Learned estimates of DFT results for possibly hypothetical materials.

At the ML-HSE06 hybrid DFT level, Mg6Be9Sn5Te12S8 (P21) shows a predicted bandgap of 1.5 eV.
According to ML-HSE06 hybrid DFT, Ag4 Br9 Rb3 (#166) has a predicted bandgap of 0.0 eV.
According to ML-HSE06 hybrid DFT, Al1 Bi12 Na1 Te21 (#143) has a predicted bandgap of 0.6 eV.
According to ML-GW (G0W0@r2SCAN), Ga1 H5 Na2 (#15) has a predicted bandgap of 6.4 eV.
According to ML-HSE06 hybrid DFT, Ga1 Mn1 O13 Sb4 Y2 (#12) has a predicted bandgap of 2.2 eV.
According to ML-HSE06 hybrid DFT, Cr3 Pt1 S6 (#148) has a predicted bandgap of 0.0 eV.
According to ML-HSE06 hybrid DFT, B2 Gd1 H1 O5 (#4) has a predicted bandgap of 7.0 eV.
According to ML-HSE06 hybrid DFT, H8 N2 O15 Pb7 (#15) has a predicted bandgap of 3.0 eV.
According to ML-HSE06 hybrid DFT, O24 Pt23 Sr1 (#69) has a predicted bandgap of 0.3 eV.
At the ML-HSE06 hybrid DFT level, Co1 Ir1 La1 Si2 (#119) shows a predicted bandgap of 0.0 eV.
According to ML-HSE06 hybrid DFT, ordered Hf0.2Ti0.8C (#139) has a predicted bandgap of 0.0 eV.
At the ML-HSE06 hybrid DFT level, C14H8Cl2Se4 (#14) shows a predicted bandgap of 2.3 eV.
At the ML-HSE06 hybrid DFT level, Co1 Na1 S3 Zr1 (#148) shows a predicted bandgap of 1.1 eV.
At the ML-HSE06 hybrid DFT level, CH2N6S2 (#2) shows a predicted bandgap of 3.7 eV.
According to ML-HSE06 hybrid DFT, Ca2 N4 Na1 Re1 (#31) has a predicted bandgap of 3.9 eV.
According to ML-HSE06 hybrid DFT, LaTh3MgN3 (Pm-3m) has a predicted bandgap of 0.0 eV.
According to ML-HSE06 hybrid DFT, Rb2NbI6 (P1) has a predicted bandgap of 1.2 eV.
At the ML-G0W0 with spin-orbit coupling level, Na2 O8 Si3 Zn1 (#4) shows a predicted bandgap of 7.6 eV.
According to ML-GW (G0W0@r2SCAN), As1 Bi1 O5 Zn1 (#2) has a predicted bandgap of 5.2 eV.
At the ML-HSE06 hybrid DFT level, F8 Pb2 Rh1 (#2) shows a predicted bandgap of 1.8 eV.
At the ML-HSE06 hybrid DFT level, Cl5 I1 K2 Tc1 (#107) shows a predicted bandgap of 2.6 eV.
At the ML-HSE06 hybrid DFT level, calcium zirconium selenide (CaZrSe3) (#12) shows a predicted bandgap of 1.4 eV.
At the ML-HSE06 hybrid DFT level, K4W2OF10 (I4/mmm) shows a predicted bandgap of 2.1 eV.
At the ML-HSE06 hybrid DFT level, Er1 I2 Sc1 Se2 (#33) (remark: 4f levels left out) shows a predicted bandgap of 2.7 eV.
At the ML-HSE06 hybrid DFT level, K2PbThS4 (P2/m) shows a predicted bandgap of 2.6 eV.
According to ML-HSE06 hybrid DFT, Mg4V3IrB16 (Pm) has a predicted bandgap of 0.0 eV.
According to ML-HSE06 hybrid DFT, La1 Sb1 Se1 Te4 Y1 (#152) has a predicted bandgap of 0.0 eV.
At the ML-HSE06 hybrid DFT level, HgPtSe (F-43m) shows a predicted bandgap of 0.0 eV.
According to ML-HSE06 hybrid DFT, Ca2 Ga1 Ge1 P1 (#11) has a predicted bandgap of 0.2 eV.
At the ML-HSE06 hybrid DFT level, Li1 N1 O3 Y3 (#221) shows a predicted bandgap of 0.0 eV.
At the ML-HSE06 hybrid DFT level, Ag3 Be26 Ca6 Eu2 Sn3 (#38) shows a predicted bandgap of 0.0 eV.
According to ML-HSE06 hybrid DFT, As1 B1 Ba1 O4 (#169) has a predicted bandgap of 5.5 eV.